Estimates from a network trained on simulations for possibly hypothetical materials (not simulated directly).

| formula | space group | system | theory | remark | result |
|---|---|---|---|---|---|
| Mg2CoIrPt2 | P42/nnm | (110) slab | ML-DFT (LDA) | - | work function 4.61 eV |
| MgCoSi | Pnma | - | ML-DFT-r2SCAN | - | estimated band gap 0.00 eV |
| ZrTiCu | P4/mmm | - | ML-DFT-r2SCAN | - | shear modulus 52 GPa |
| La6GaTe3 | P21/m | (10-3) slab | ML-DFT-r2SCAN | - | surface energy 0.67 J/m² |
| NiSc/a-Al2O3, with 4.5 interfacial O atoms per nm² | - | - | ML-DFT-r2SCAN | a learned potential made the glass | unrelaxed work of separation 3.14 J/m² |
| amorphous Ge78Ta11Sc11 oxynitride with 39% N | - | - | ML-DFT-r2SCAN | a learned potential made the glass | estimated gap with tail states 2.61 eV |
| CdSnSb2 | P1 | - | ML-GW (G0W0 from HSE06) | - | estimated band gap 0.34 eV |
| Rb2Hg3Se4 | Ibam | - | ML-r2SCAN+rVV10 | - | mean lattice thermal conductivity with one isotope of each element at 300 K by the Boltzmann equation in r2SCAN 0.37 W/(m K) |
| Cs2MoBr6 | I4/m | - | ML-r2SCAN+U+rVV10 | - | formation energy -1.37 eV per atom |
| Gd2OSe2 | Pnma | (230) surface, from the bulk band edges | ML-DFT-HSE06 | - | ionization potential 6.01 eV |
| Zn2Ga3Al | Cmmm | - | ML-DFT-r2SCAN | - | formation energy 0.09 eV per atom |
| Mg4Zn12Te3As2SeO15 | P1 | - | ML-DFT-r2SCAN | - | estimated band gap 1.45 eV |
| TaAu3O7 | P-1 | (1-11) slab | ML-r2SCAN+rVV10 | - | ionization potential 6.94 eV |
| amorphous B62Al24Ge14 oxide | - | - | ML-r2SCAN with HSE06's shift | a learned potential made the glass; this method failed a lab check | estimated Tauc gap 6.03 eV |
| amorphous B32Fe42Ti26 | - | - | ML-DFT-r2SCAN | a learned potential made the glass | density 6.04 g/cm³ |
| interface of CdSe1−xTex (x = 0.9375) with HgxCd1−xTe (x = 0.125) (substrate: CdTe(001)) | - | - | ML-HSE06 + SOC | this method failed a lab check | electron barrier from the first layer into the second -0.09 eV |